Machine-learning estimates, not calculations

compound & space group & case & functional & remark & result \\
\hline
alpha-Al$_2$O$_3$ & R$\bar{3}$c & substitutional In on the Al site neighboring H at an interstitial site & ML-HSE06 & - & association energy (> 0 is attractive) for neutral pair from neutral constituents 0.16 eV \\
alpha-quartz SiO2 & P3221 & Mg on Si's site next to interstitial O & estimated HSE06 & shallow levels aren't counted & (0/−) CTL above the VBM 2.66 eV \\
4H-SiC & P6$_3$mc & substitutional Ag on the Si site neighboring substitutional S on the C site & ML-HSE06 & - & association energy (> 0 is attractive) for Fermi energy at mid-gap 2.68 eV \\
wurtzite GaN & - & O interstitial migration, q = -2 & ML-estimated r2SCAN & - & migration barrier 1.43 eV \\
bulk 2H-WSe$_2$ & - & S interstitial migration, q = +2 & estimated HSE06 & - & migration barrier 1.23 eV \\
wurtzite ZnO & - & substitutional C on the O site neighboring substitutional Mg on the Zn site & surrogate HSE06 & shallow levels aren't counted & (2+/+) CTL above the VBM 0.86 eV \\
monoclinic Ga$_2$O$_3$ & - & substitutional Nb on the Ga site neighboring substitutional Ti on the Ga site & ML-HSE06 & shallow levels aren't counted & (3+/2+) CTL below the CBM 1.7 eV \\
β-Si$_3$N$_4$ & - & Cr interstitial migration, q = 0 & estimated r2SCAN & - & migration barrier 0.52 eV \\